Si$_{0.16}$Sb$_{0.33}$Se$_{0.38}$S$_{0.13}$ glass was studied in ML-r2SCAN+D3 (remark: a learned potential made the glass), where its predicted bandgap without tail states equals 1.57 eV.